Machine-learning estimates, not calculations

Crystal & Functional & Remark & Work of separation [J m-2] \\
\hline
orthorhombic Hf3AlN(010) grown on cubic Cu3Au(110) & ML-estimated r2SCAN+rVV10 & - & 4.08 \\
ZrSi2-type HfGe2(010) grown on bcc Mo(100) & ML-estimated r2SCAN+rVV10 & - & 4.09 \\
rutile IrO2(110) grown on hexagonal Zr(10-10) & ML-estimated r2SCAN+rVV10 & - & 6.3 \\
orthorhombic MoP2(010) grown on rhombohedral Sr2NI(10-11) & ML-estimated r2SCAN+rVV10 & this method failed a lab check: work of separation & 0.7 \\
Cu3Au-type PaIr3(110) grown on rhombohedral Ba3As2O8(01-12) & ML-estimated r2SCAN+rVV10 & this method failed a lab check: work of separation & 1.79 \\
rhombohedral Ge4As2Te7(0001) grown on rhombohedral Sb2Te2Se(0001) & ML-estimated r2SCAN+rVV10 & - & 0.33 \\
hexagonal SrAgP(10-10) grown on cubic LaN(100) & ML-estimated r2SCAN+rVV10 & - & 0.88 \\
rhombohedral MoB2(10-14) grown on orthorhombic InS(100) & ML-estimated r2SCAN+rVV10 & this method failed a lab check: work of separation & 1.16 \\
cubic SrPd2(111) grown on α-SnWO4(010) & ML-estimated r2SCAN+rVV10 & this method failed a lab check: work of separation & 2.56 \\
half-Heusler LiAlGe(110) grown on tetragonal LaCuOSe(102) & ML-estimated r2SCAN+rVV10 & - & 1.01 \\
orthorhombic Sr2PdO3(001) grown on orthorhombic Ag2O3(110) & ML-estimated r2SCAN+rVV10 & - & 2.16 \\
cubic GaP(100) grown on cubic CdSe(100) & ML-estimated r2SCAN+rVV10 & - & 0.93 \\
Ce(001) bonded to CdF2(111) (fluorite type) & ML-estimated r2SCAN+rVV10 & this method failed a lab check: a work of adhesion's change between two substrates & 2.59 \\
Fm-3m LiI(110) on Fm-3m CdF2(110) & ML-estimated r2SCAN+rVV10 & - & 0.84 \\
fcc Ag(111) grown on rhombohedral AlF3(10-14) & ML-estimated r2SCAN+rVV10 & this method failed a lab check: work of separation & 0.32 \\
NiAl(110) on MgAl2O4(001) (spinel structure) & ML-estimated r2SCAN+rVV10 & this method failed a lab check: a work of adhesion's change between two substrates & 0.62 \\
hexagonal Mg(0001) grown on bcc Cr(110) & ML-estimated r2SCAN+rVV10 & - & 2.55 \\
I4/mmm Gd2BiO2(001) on I4/mcm Cr5B3(101) & ML-estimated r2SCAN+rVV10 & - & 3.39 \\
cubic InSb(100) grown on cubic KZnF3(100) & ML-estimated r2SCAN+rVV10 & - & 0.6 \\
delafossite PtCoO2(01-12) grown on bcc Cs(110) & ML-estimated r2SCAN+rVV10 & - & 1.07 \\
trigonal Ti6O(10-10) grown on β-Ta2N(0001) & ML-estimated r2SCAN+rVV10 & - & 4.69 \\
perovskite KMgH3(110) grown on perovskite YScO3(001) & ML-estimated r2SCAN+rVV10 & - & 1.98 \\
cubic LuS(100) grown on ilmenite-type CaSnO3(10-14) & ML-estimated r2SCAN+rVV10 & this method failed a lab check: work of separation & 2.34 \\
Ca(001) bonded to LaAlO3(11−20) (rhombohedral perovskite type) & ML-estimated r2SCAN+rVV10 & this method failed a lab check: a work of adhesion's change between two substrates & 1.11 \\
orthorhombic Ir3Si4(100) grown on L12 CuAu3(100) & ML-estimated r2SCAN+rVV10 & - & 2.92 \\
cubic LaPd3(110) grown on 2H-AgAlO2(10-10) & ML-estimated r2SCAN+rVV10 & this method failed a lab check: work of separation & 1.53 \\
cubic LuS(100) grown on cubic YB12(111) & ML-estimated r2SCAN+rVV10 & - & 3.64 \\
orthorhombic Rb2Se3(110) grown on tetragonal CsN3(100) & ML-estimated r2SCAN+rVV10 & - & 0.38 \\
Fddd TiSi2(010) on P-6m2 NbN(10-11) & ML-estimated r2SCAN+rVV10 & - & 3.07 \\
monoclinic TaSe3(001) grown on aragonite-type NdBO3(101) & ML-estimated r2SCAN+rVV10 & this method failed a lab check: work of separation & 0.51 \\
A15 Nb3Te(110) grown on β-KBiS2(10-14) & ML-estimated r2SCAN+rVV10 & this method failed a lab check: work of separation & 2.68 \\
cubic Si(111) grown on monoclinic YNbO4(22-1) & ML-estimated r2SCAN+rVV10 & - & 1.8 \\